# Properties predicted by machine learning for known or invented materials

1. amorphous Te-In-Se (10 at.% In and 10 at.% Se, balance Te): ML-r2SCAN+rVV10 (remark: a learned potential made the glass) Young's modulus 20.4 GPa
2. In2CoAu4Ge3 (P-4m2): ML-DFT (r2SCAN) estimated band gap 0.00 eV